# Estimates from a network trained on simulations for real and hypothetical materials (not simulated directly)

Q: What does ML-DFT-r2SCAN give for C1 Ga3 Zr5 (P6_3/mcm)?
A: The first-moment Debye temperature is 374 K.

Task: estimate the ML-DFT-r2SCAN result for C30H40S2 (P-1).
Answer: first-moment Debye temperature 2153 K